Estimates, from a fitted model

Columns: ML-estimated linear thermal expansion coefficient [10⁻⁶/K]; ML-estimated room-temperature thermal conductivity [W/(m K)]; ML-estimated heat of formation [eV/at.]; ML-estimated mean atomic volume [Å³]; ML-estimated melting point [K]
Tl6PbO10 (thallium lead oxide): 10 2.2 -0.86 14.56 1227
TbGaO4: 7.4 3.9 -2.75 11.79 1778
Fe0.4Co0.6Si2.33: 9 20 -0.33 13.01 1483
intermetallic VZn: 12 35 -0.06 14.01 1527
BaNaCrF6 (barium sodium chromium fluoride): 20 1.7 -3.44 14.53 1216
Ga2P3N7: 4.4 14 -0.64 10.90 1505
Cd2In2Ge2O9 (space group Pna21): 6.9 4.2 -1.82 12.62 1649
GdCr0.9Mn0.1S3 (gadolinium chromium manganese sulfide): 11 1.6 -1.61 18.81 1663
intermetallic Zr5Al3Pd10: 12 8 -0.84 16.62 1614
SeF6 (selenium hexafluoride) (space group Pnma, #62): 35 1.4 -1.62 14.81 157
Na0.94Ti0.61Cu0.39O2 (sodium titanium copper oxide): 12 2.7 -2.40 11.82 1428
intermetallic CeCuGa5: 16 27 -0.42 18.60 1119
Na0.99Fe0.89Ni0.11O2 (space group R-3m): 11 5.8 -1.80 10.85 1502
Fe0.72Mn0.28: 12 18 0.00 11.99 1607
intermetallic Mn3.28Sn0.72: 19 5.7 -0.05 14.65 1324
SrTiF6 (strontium hexafluorotitanate): 11 2.0 -3.83 13.67 979
BaPrSbO6: 10 2.5 -2.66 15.70 1948
intermetallic ScCoAg3: 16 23 -0.08 16.64 1162
Rb8CeBi6O15 (rubidium cerium bismuth oxide): 18 0.9 -1.70 20.5 1079
GeFeF6: 21 2.6 -2.60 12.57 866
Ge3Sb1.2Dy0.8O9: 5.2 2.1 -2.10 14.52 1334
S5CuSb3: 14 1.2 -0.30 22.9 797
RbLaZrSe6 (rubidium lanthanum zirconium selenide): 20 0.8 -1.46 29.0 1291
Ba2MoO5 (space group C2/m): 14 1.6 -2.79 16.23 1699
LuO6: 23 1.7 -1.08 14.13 665
Hf3SnO6.4S1.6: 6.2 3.3 -3.01 13.23 2046
Cr3Fe5S12 (chromium iron sulfide): 15 3.2 -0.69 16.99 1287
NiBr2O6: 29 3.0 -0.25 13.97 678
PbCa0.001C0.999O3: 24 1.1 -1.46 13.50 1056
RbNa8Ga3Sb6 (rubidium sodium gallium antimonide): 26 0.9 -0.46 29.5 855
Sr2BiPO6: 13 1.2 -2.69 15.11 1541
Ga2FeAsSe6: 11 1.4 -0.50 24.4 982